crystal  space group  case  method  remark  result
ZnBr2  P-3m1  (01-13) surface  ML-r²SCAN+rVV10  -  specific surface energy 0.22 J/m2
amorphous C52H48 at 2.452 g/cm³  -  -  ML-r²SCAN+rVV10  a learned potential made the glass  tensile modulus 393 GPa
Sc4HfRh5  P4/mmm, no. 123  neutral Hf vacancy defect, Hf-rich chemical potentials  ML-r2SCAN meta-GGA  -  defect formation enthalpy ΔHf 2.62 eV
SmMo2SbO9  C2/c, no. 15  T/K = 300  ML-r2SCAN meta-GGA  -  κL (isotopically pure) 1.22 W m⁻¹ K⁻¹
BaSr7Si8Pd8  P213  -  ML-r2SCAN meta-GGA  -  predicted electronic band gap 0.00 eV
BiOBr (001) on AlInP2 (001) [zincblende (100)]  -  -  ML-r²SCAN+rVV10  this method failed a lab check  work of separation 0.35 J/m2
SrLaAl2S6  P21/c, no. 14  (111) facet, from the bulk band edges  ML-r²SCAN+rVV10  -  ionisation energy 5.90 eV
amorphous Si22Ge12Se66  -  -  ML-r²SCAN+D3  a learned potential made the glass  predicted band gap excluding tail states 2.03 eV
rhombohedral MoS2 (0001) on Na (111), fit 4  -  -  ML-r²SCAN+rVV10  this method failed a lab check  work of separation 0.79 J/m2
Cs2CdGe  Cmcm, no. 63  -  ML-HSE06 hybrid DFT  -  predicted electronic band gap 0.64 eV
SrSnO3  I4/mcm, no. 140  In at the Sn position, defect formation energy minimized over growth conditions  ML-r²SCAN with HSE06 band edges  further charges may be stable  E_form (EF at midgap) 0.65 eV
RuSb2  Pnnm  Ge on Sb's site, in the growth that favours it most  ML-r²SCAN with HSE06 band edges  further charges may be stable  E_form (EF at midgap) 0.54 eV
Tl(0001) on Ta2O5(110) (B-type pentoxide structure)  -  -  ML-r²SCAN+rVV10  this method failed a lab check  work of separation 0.62 J/m2
YSc7Sb8  Imma, no. 74  -  ML-r2SCAN meta-GGA  -  predicted electronic band gap 0.00 eV
TiZn3 on top of Si (001), with interfacial F  -  -  ML-r²SCAN with HSE06 band edges  this method failed a lab check  ΦBn 0.35 eV
Ba3Y2NpO9  P-3m1, no. 164  -  ML-r2SCAN meta-GGA  -  effective mass of electrons 30 m_e